Properties predicted by machine learning (not first-principles results)

ML-r²SCAN predicts that SrYLa10 (#47) has a Drude plasma energy ħΩ_p of 2.34 eV.

ML-r2SCAN+rVV10 with HSE06 band edges gives Pb(111) on BaO(110) (rock salt structure) a Φ_Bn of 0.63 eV.

ML-r2SCAN+rVV10 with HSE06 band edges predicts that Im-3m Mo(111) on P21/c La2SiO5(10-1), fit 3 (remark: this method failed a lab check) has a Φ_Bn of 2.14 eV.

ML-r2SCAN+rVV10 with HSE06 band edges gives AlAs (110) covered by Ca2PI (0001) a valence band step from the substrate to the film of -0.01 eV.

ML-r2SCAN+D3 gives amorphous Sb19Ga18S63 (remark: a learned potential made the glass) a predicted energy gap excluding band tails of 1.79 eV.

ML-r2SCAN+rVV10 predicts that the (1 0 1) surface of Cs2Ni33Ge15 (#123) has a γ_surf of 1.43 J/m².

ML-r2SCAN+rVV10 gives Ho2Mn2Ag2TeO10 (#148) an electron effective mass m* of 2.26 mₑ.

ML-r²SCAN predicts that a TiSi2 contact to GaN (0001) has a specific interfacial energy of 0.84 J/m².

ML-r2SCAN+rVV10 predicts that ZrCuIn23Al8Sb32 (Cm) has an E_form of -0.17 eV/atom.

ML-r2SCAN with hybrid band edges gives an a-ScYO3/WS2 monolayer gate stack (remark: a learned potential made the glass; this method failed a lab check) a conduction band step from the semiconductor to the insulator of 2.97 eV.

ML-r2SCAN, quasi-harmonic to first order predicts that Sc3TiCo4 (#229) has an α_V/3 at 300 K (r2SCAN) of 10.0 ×10⁻⁶ K⁻¹.

ML-r²SCAN gives the (1 1 0) surface of LaY2Au2 (#127) a γ_surf of 1.11 J/m².

ML-r²SCAN predicts that a Nb3Te4 contact to 4H-SiC (000-1) has a specific interfacial energy of 1.89 J/m².

ML-HSE06 + SOC predicts that the GaP0.25Sb0.75/AlAs0.5P0.5 heterojunction (substrate: GaAs(001)) (remark: this method failed a lab check) has a valence band step from the second layer to the first layer of 1.61 eV.

ML-r²SCAN gives Sr3Ca4Mg9Se4S12 (#161) (remark: without LO-TO splitting) a highest-frequency Γ mode without LO–TO splitting of 386 cm⁻¹.

ML-r2SCAN+rVV10 predicts that the (150) surface of Na3GaAs2 (Ibam) has a γ_surf of 0.50 J/m².